CdPSe₂S [P1̄, no. 2], nitrogen incorporated on the selenium sublattice by ML-HSE06 (remark: further charges may be stable) -> trap level Et − Ev (0/−) 0.44 eV